According to ML-r²SCAN+rVV10, K8Tm8Si7SnS32 (P-1) (absolute temperature 300 K) has an isotopically pure lattice thermal conductivity of 0.7 W m⁻¹ K⁻¹.
According to ML-r²SCAN+U, TiAl4Cd3Ge2Bi2O18 (C2/m) (at 300 K) has an isotopically pure lattice thermal conductivity of 2.8 W m⁻¹ K⁻¹.
According to ML-r2SCAN meta-GGA, Mn5Fe2S8 (P2) (absolute temperature 300 K) has an isotopically pure lattice thermal conductivity of 5 W m⁻¹ K⁻¹.
At the ML-r²SCAN+U level, CrPO3 (R-3) (absolute temperature 300 K) shows an isotopically pure lattice thermal conductivity of 17 W m⁻¹ K⁻¹.
According to ML-r²SCAN+rVV10, Ca5Lu2O8 (Immm) (at 300 K) has an isotopically pure lattice thermal conductivity of 9 W m⁻¹ K⁻¹.
According to ML-r²SCAN+rVV10, TlLi3In6SiTe13 (I4/mmm) (temperature: 300) has an isotropic average of the lattice thermal conductivity tensor at room temperature without isotopic disorder (phonon Boltzmann equation, r2SCAN meta-GGA) of 0.4 W m⁻¹ K⁻¹.
At the ML-r²SCAN+rVV10 level, TlGe3SbTe5 (R3m) shows an isotropic average of the lattice thermal conductivity tensor at room temperature without isotopic disorder (phonon Boltzmann equation, r2SCAN meta-GGA) of 0.9 W m⁻¹ K⁻¹.
According to ML-r2SCAN meta-GGA, LaZrScO5 (Pnma) (at 300 K) has an isotopically pure lattice thermal conductivity of 3 W m⁻¹ K⁻¹.
According to ML-r2SCAN meta-GGA, Cu4Zr3O10 (Pbca) has an isotropic average of the lattice thermal conductivity tensor at room temperature without isotopic disorder (phonon Boltzmann equation, r2SCAN meta-GGA) of 4 W m⁻¹ K⁻¹.
At the ML-r2SCAN meta-GGA level, Cr2FeAg3Se6 (P6_3/mmc) (absolute temperature 300 K) shows an isotopically pure lattice thermal conductivity of 1.8 W m⁻¹ K⁻¹.
At the ML-r2SCAN meta-GGA level, Tl3AlF6 (thallium hexafluoroaluminate) (R-3) (absolute temperature 300 K) shows an isotopically pure lattice thermal conductivity of 0.6 W m⁻¹ K⁻¹.
At the ML-r2SCAN meta-GGA level, MgZrNi2Sb2 (P2_1) (absolute temperature 300 K) shows an isotopically pure lattice thermal conductivity of 7 W m⁻¹ K⁻¹.